a-Si$_{18.5}$Mg$_{12}$Ta$_{5.8}$O$_{63.6}$ by ML-DFT-r2SCAN (remark: a learned potential made the glass) → estimated band gap E$_g$ including band-tail states 4.04 eV
CaMg$_3$Be$_2$Zn$_6$O$_{12}$ (space group R3m) by ML-DFT-r2SCAN → hole effective mass 2.51 m₀
Te$_{12}$H$_{22}$F$_3$SeP (space group Cc) by ML-r2SCAN+rVV10 → hole effective mass 1.46 m₀
ordered SrSe$_{0.75}$S$_{0.25}$ (space group R$\bar{3}$m), (0001) face by ML-r2SCAN+rVV10 → ionization energy 5.26 eV
Zr$_5$W$_3$Re$_4$Si$_6$ (space group P6$_3$mc) by ML-DFT-r2SCAN → enthalpy of formation -0.66 eV atom⁻¹
MgCu4Zn2 (space group I4/mmm) by ML-r2SCAN+rVV10 → enthalpy of formation -0.07 eV atom⁻¹
junction between CaSnO$_3$ and K$_{0.5}$Na$_{0.5}$SbO$_3$ (substrate: Ba$_{0.5}$Pb$_{0.5}$Zr$_{0.5}$Ge$_{0.5}$O$_3$(001)) by an ML model of a dielectric-dependent hybrid with spin–orbit coupling (remark: this method failed a lab check) → VBM of CaSnO$_3$ relative to K$_{0.5}$Na$_{0.5}$SbO$_3$ -0.26 eV
a-SiB:H (52 at.% Si, 7 at.% B and 41 at.% H, mass density 1.749 g cm⁻³) by ML-r2SCAN+rVV10 (remark: a learned potential made the glass) → energy of formation ΔE$_f$ 0.17 eV atom⁻¹
a-Al$_{21.9}$Zr$_{9.5}$Sr$_{8.3}$O$_{60.2}$ by ML-r2SCAN with HSE06's shift (remark: a learned potential made the glass; this method failed a lab check) → estimated Tauc band gap 5.57 eV
film of Co(0001) on OsO$_2$(110) by ML-r2SCAN+rVV10 (remark: this method failed a lab check) → work of separation W$_{sep}$ 2.64 J m-2
W$_2$CuIn$_2$ (space group P4/mbm), (310) face by ML-DFT-r2SCAN → specific surface energy 1.09 J m-2
PdCu on a GaSb(001) substrate by ML-r2SCAN with HSE06 band edges (remark: this method failed a lab check) → barrier height Φ$_{Bn}$ 0.38 eV
KSeH (space group Pnna) by ML-DFT-HSE06 → estimated bandgap energy 3.93 eV
ML α-In$_2$Se$_3$ (tetrahedral In down)/Rh(100) interface by ML-r2SCAN+rVV10 → unrelaxed W$_{sep}$ 3.16 J m-2
Nb2PtTe6 (space group C2/m) by ML-r2SCAN+rVV10 → enthalpy of formation -0.45 eV atom⁻¹
GeTaN$_3$ (space group Pmn2$_1$), (230) face, from the bulk band edges by ML-DFT-HSE06 → ionization energy 6.76 eV
Tl$_2$NbO$_3$F (space group I$\bar{4}$m2), (001) face by ML-r2SCAN+rVV10 → ionization energy 5.21 eV
CoAuO$_3$ (space group C2/m) by ML-r2SCAN+U → hole effective mass 2.51 m₀
Mg$_2$YGeN (space group P2$_1$/m), (001) face by ML-r2SCAN+rVV10 → specific surface energy 1.16 J m-2
La$_3$CoGa$_2$O$_9$ (space group P$\bar{3}$m1) by ML-r2SCAN+U → estimated bandgap energy 2.70 eV
PbLa3VO8 (space group Cmcm) by ML-DFT-r2SCAN → CBM effective mass 3.8 m₀
Si$_4$Sn$_5$O$_{18}$ (space group C2) by ML-HSE06, on the structure from r2SCAN → ε$_∞$ (HSE06) 3.17
tetragonal PrRu2Si2(0 0 1) surface (space group I4/mmm) by ML-RPBE → ΔE_NH$_3$* (RPBE) -0.58 eV
Ti$_8$Nb$_3$Ge$_8$Mo (space group Cmcm), niobium vacancy (V$_{Nb}$) diffusion, path: the easiest by ML-r2SCAN on a learned potential's paths → E$_m$ 2.64 eV